# A fitted model's guesses for materials that may not exist (not simulated directly)

Ta [Im-3m], dilute Sr solute by ML-DFT (r2SCAN) -> enthalpy of solution from the pure element 4.2 eV